Machine-learning estimates, not calculations

Q: What does surrogate r²SCAN+rVV10 give for hexagonal Sm (0001) on rhombohedral RbTbSe2 (11-20) (remark: this method failed a lab check: work of separation)?
A: The work of separation (WoS) is 1.4 J m⁻².